Estimated by a model fitted to DFT

Within ML-predicted hybrid DFT (HSE06), the lutetium–fluorine complex (Lu_Zn–F_i) in ZnGaInO4 [P2/m] (long-range-ordered alloy) (remark: shallow levels aren't counted) is found to have a (+1/0) donor level above the valence band of 0.55 eV. Within ML-estimated hybrid DFT (HSE06), N on O's site next to interstitial Li in cubic Sc2O3 [Ia-3] (remark: shallow levels aren't counted) is found to have a (+1/0) donor level above the valence band of 1.79 eV. Within ML-predicted hybrid DFT (HSE06), the gallium–magnesium complex (GaGe–MgGe) in Ge-I (remark: shallow levels aren't counted) is found to have a (-2/-3) triple acceptor level above the valence band of 0.56 eV. Within ML-estimated hybrid DFT (HSE06), the molybdenum–vacancy complex (MoGa–VGa) in monoclinic Ga2O3 (remark: shallow levels aren't counted) is found to have a (-1/-2) double acceptor level above the valence band of 2.91 eV. Br on O's site next to Sc on Be's site in wurtzite BeO [P63mc] was studied in estimated hybrid DFT (HSE06) (remark: shallow levels aren't counted), where its (-1/-2) double acceptor level above the valence band equals 8.59 eV. Within surrogate hybrid DFT (HSE06), the carbon–antimony complex (CN–SbSi) in beta-Si3N4 [P6_3/m] (remark: shallow levels aren't counted) is found to have a (+2/+1) double donor level above the valence band of 0.43 eV. The boron–niobium complex (BSi–NbSi) in α-quartz SiO2 was studied in estimated hybrid DFT (HSE06) (remark: shallow levels aren't counted), where its (0/-1) acceptor level above the valence band equals 5.61 eV. Within estimated hybrid DFT (HSE06), Ge on Cu's site next to N on O's site in Cu2O [Pn-3m] (remark: shallow levels aren't counted) is found to have a (+1/0) donor level above the valence band of 0.07 eV. Mg on Sn's site next to Y on Sn's site in rutile SnO2 [P42/mnm] was studied in surrogate hybrid DFT (HSE06) (remark: shallow levels aren't counted), where its (0/-1) acceptor level above the valence band equals 1.18 eV. Interstitial Cr next to interstitial Fe in diamond cubic Si [Fd-3m] was studied in ML-hybrid DFT (HSE06) (remark: shallow levels aren't counted), where its (+2/+1) double donor level above the valence band equals 0.43 eV. The nickel–fluorine complex (Ni_Ge–F_i) in alpha-quartz GeO2 was studied in estimated hybrid DFT (HSE06) (remark: shallow levels aren't counted), where its (-1/-2) double acceptor level above the valence band equals 3.73 eV. Within ML-estimated hybrid DFT (HSE06), Hf on O's site next to Zr on Hf's site in monoclinic HfO2 [P21/c] (remark: shallow levels aren't counted) is found to have a (-1/-2) double acceptor level above the valence band of 5.16 eV. Within estimated hybrid DFT (HSE06), Na on W's site next to Si on S's site in 2H-WS2 [P63/mmc] (remark: shallow levels aren't counted) is found to have a (-2/-3) triple acceptor level above the valence band of 1.39 eV. Within ML-hybrid DFT (HSE06), the carbon–nitrogen complex (C_O–N_i) in monoclinic ZrO2 (remark: shallow levels aren't counted) is found to have a (+3/+2) triple donor level above the valence band of 2.89 eV. Within estimated hybrid DFT (HSE06), the boron–hafnium complex (BAl–HfAl) in alpha-Al2O3 (remark: shallow levels aren't counted) is found to have a (+2/+1) double donor level above the valence band of 0.48 eV. The silver–oxygen complex (Ag_C–O_i) in 4H-SiC [P6_3mc] was studied in surrogate hybrid DFT (HSE06) (remark: shallow levels aren't counted), where its (+2/+1) double donor level above the valence band equals 0.22 eV.